Within ML-r²SCAN with HSE06 band edges, the interface between ErAu and c-BN(110) (remark: this method failed a lab check; 4f levels left out) is found to have an n-type Schottky barrier height of 2.7 eV.

the interface between TaS2 and 3C-SiC(110) was studied in ML-r²SCAN with HSE06 band edges (remark: this method failed a lab check), where its n-type Schottky barrier height equals 0.1 eV.

ErSi on 3C-SiC(001) was studied in ML-r²SCAN with HSE06 band edges (remark: this method failed a lab check; 4f levels left out), where its n-type Schottky barrier height equals 0.5 eV.

Within ML-r²SCAN with HSE06 band edges, ErAs on diamond(001) (remark: this method failed a lab check; 4f levels left out) is found to have an n-type Schottky barrier height of 4.3 eV.

Within ML-r²SCAN with HSE06 band edges, the interface between VP4 and 4H-SiC(000-1) (remark: this method failed a lab check) is found to have an n-type Schottky barrier height of 1.2 eV.

the interface between Ca2N and H-terminated diamond(001) was studied in ML-r²SCAN with HSE06 band edges (remark: this method failed a lab check), where its n-type Schottky barrier height equals 3.8 eV.

the interface between PdBi2 and Si(001), with Te segregated at the interface was studied in ML-r²SCAN with HSE06 band edges (remark: this method failed a lab check), where its n-type Schottky barrier height equals 0.5 eV.

the interface between NbSi2 and c-BN(110) was studied in ML-r²SCAN with HSE06 band edges (remark: this method failed a lab check), where its n-type Schottky barrier height equals 2.8 eV.

Within ML-r²SCAN with HSE06 band edges, the interface between NbNi3 and 6H-SiC(0001) (remark: this method failed a lab check) is found to have an n-type Schottky barrier height of 1.3 eV.

Within ML-r²SCAN with HSE06 band edges, Y5Sn3 on AlN(10-10) (remark: this method failed a lab check) is found to have an n-type Schottky barrier height of 2.3 eV.

Within ML-r²SCAN with HSE06 band edges, the interface between NbZn3 and 4H-SiC(000-1) (remark: this method failed a lab check) is found to have an n-type Schottky barrier height of 1.9 eV.

Within ML-r²SCAN with HSE06 band edges, the interface between FeSn and InGaAs2(110) (remark: this method failed a lab check) is found to have an n-type Schottky barrier height of -0.1 eV.

Within ML-r²SCAN with HSE06 band edges, the interface between ScCu2Ga and GaSb(001) (remark: this method failed a lab check) is found to have an n-type Schottky barrier height of 0.1 eV.

the interface between HfRh and InP(110) was studied in ML-r²SCAN with HSE06 band edges (remark: this method failed a lab check), where its n-type Schottky barrier height equals 0.3 eV.

Within ML-r²SCAN with HSE06 band edges, the interface between Tl and Ge(111) (remark: this method failed a lab check) is found to have an n-type Schottky barrier height of 0.7 eV.

Within ML-r²SCAN with HSE06 band edges, the interface between NbH2 and ZnO(10-10) (remark: this method failed a lab check) is found to have an n-type Schottky barrier height of 0.0 eV.